Estimates only: a machine-learned model predicted what each named method would give, and no value below is a calculation or measurement. Some random noise has been added.

For one indium atom in place of a host Ge atom at the plane of contact between NiSi2 and Ge (110) (remark: an idealized interface), we find the estimated DFT-r2SCAN best-site segregation energy (interface minus semiconductor interior) to be about -0.94 eV.
The segregation energy per dopant atom obtained with estimated DFT-r2SCAN for selenium occupying one Si site at the buried interface of Re-covered Si (110) (remark: an idealized interface) is -1.77 eV.
Result for vanadium at an interstitial site at the Si (110) face beneath a layer of W (remark: an idealized interface), estimated DFT-r2SCAN level, segregation energy (final minus initial energy as the dopant leaves the semiconductor interior for the best interface site): -1.4 eV.
The best-site segregation energy (interface minus semiconductor interior) that estimated DFT-r2SCAN assigns to beryllium substituting for Si at the plane of contact between Pt2Ge (Fe2P type) and Si (111) (remark: an idealized interface) is -1.9 eV.
At the estimated DFT-r2SCAN level, the solute segregation energy (energy with the dopant at its preferred interface site less that with it in the semiconductor) for magnesium on the Si sublattice at the interface of amorphous Hf2La2O7 on Si (100) (remark: an idealized interface; a learned potential made the glass) is -1.6 eV.
Applied to the B_i defect placed at the LaGa2-on-Ge (100) interface (remark: an idealized interface), estimated DFT-r2SCAN gives the interface segregation energy (lowest-energy interface site minus semiconductor bulk site) as about -2.2 eV.
The estimated DFT-r2SCAN value of the interfacial dopant segregation energy for substitutional gallium on the Ge site at the Ge (100) face beneath a layer of GdSi2 (remark: an idealized interface) is -0.5 eV.
When a single fluorine interstitial where Cu (fcc) meets Si (100) (remark: an idealized interface) is treated with estimated DFT-r2SCAN, the bulk-to-interface transfer energy (dopant energy at the best interface site minus that in the semiconductor) is -1.48 eV.
If you need the segregation energy per atom (most stable interface position minus a position inside the semiconductor) for carbon occupying one Ge site at the buried interface of NbGe2-covered Ge (110) (remark: an idealized interface), estimated DFT-r2SCAN gives -0.51 eV.
According to estimated DFT-r2SCAN, the best-site segregation energy (interface minus semiconductor interior) for TiAl3 on Si (100) with an interstitial fluorine atom at the interface (remark: an idealized interface) equals -1.42 eV.
The bulk-to-interface segregation energy obtained with estimated DFT-r2SCAN for substitutional antimony sitting between the Yb3Ge5 film and the Ge (111) surface (remark: an idealized interface) is -0.96 eV.
In the estimated DFT-r2SCAN description of vanadium at an interstitial site where amorphous Al2Ti2O7 meets Si (100) (remark: an idealized interface; a learned potential made the glass), the segregation energy (minimum dopant energy over interface sites minus its energy within the semiconductor) is -0.41 eV.
Within the estimated DFT-r2SCAN approximation, the interfacial dopant segregation energy for a single sodium interstitial sitting between the Zr2Si (relaxed from COD 2310931) film and the SiGe (110) surface (remark: an idealized interface) takes the value -0.95 eV.
In this work, the segregation energy per dopant atom for an interface between Sc and Ge (111) containing interstitial zinc (remark: an idealized interface) at the estimated DFT-r2SCAN level is -3.6 eV.
For the S_Si substitutional defect at the junction of Ir2Si and SiGe (100) (remark: an idealized interface), estimated DFT-r2SCAN gives the segregation energy (negative when the best interface site is more stable than a site inside the semiconductor) as -1.1 eV.
In this work, the dopant segregation energy (best interface site relative to the semiconductor interior, negative if the interface is preferred) for an extra titanium atom between lattice sites at the boundary between Ge (100) and a film of Mg (remark: an idealized interface) at the estimated DFT-r2SCAN level is -1.4 eV.
Our estimated DFT-r2SCAN estimate of the best-site segregation energy for substitutional gallium where Mo3Ge (A15) meets Ge (111) (remark: an idealized interface) is -0.2 eV.
The segregation energy per atom (most stable interface position minus a position inside the semiconductor) that estimated DFT-r2SCAN assigns to sulfur at a site normally held by Si at the buried interface of Hf5Ge3-covered SiGe (110) (remark: an idealized interface) is -3.5 eV.
